{"formula": "AlN(10−10) (wurtzite structure)–Sb(0001) interface", "xc": "ML-r2SCAN+rVV10 with HSE06 band edges", "electron barrier [eV]": 3.17}
{"formula": "ZrCoPdAl", "sg": "#25", "xc": "ML-DFT (r2SCAN)", "bulk modulus [GPa]": 148}
{"formula": "TaTl gate electrode on HfO2, with 7 interfacial O atoms per nm²", "xc": "ML-DFT (r2SCAN)", "remark": "a learned potential made the glass", "unrelaxed work of separation [J/m²]": 2.43}
{"formula": "Cs4Cd2PbSn", "sg": "#38", "xc": "ML-r2SCAN, quasi-harmonic to first order", "mean linear thermal expansion at 300 K by r2SCAN [10⁻⁶/K]": 27.4}
{"formula": "Al3InGa4Sb8", "sg": "Fddd", "xc": "ML-r2SCAN+rVV10", "remark": "without LO-TO splitting", "top optical phonon [cm-1]": 329}
{"formula": "Ag3In2(VO4)3", "sg": "#15", "xc": "ML-DFT (r2SCAN)", "hole mass [m_e]": 8.3}
{"formula": "TbInO3", "sg": "#161", "xc": "ML-DFT (r2SCAN)", "bulk modulus [GPa]": 157}
{"formula": "amorphous Te-Sb-Ge-As (19 at.% Sb, 15 at.% Ge and 12 at.% As, balance Te)", "xc": "ML-r2SCAN+rVV10", "remark": "a learned potential made the glass", "Young's modulus [GPa]": 22.1}